- BeS(110) [F-43m]/HfO2(110) [Pca2_1]: ML-r2SCAN+rVV10 (remark: this method failed a lab check) interface separation energy 1.67 J/m2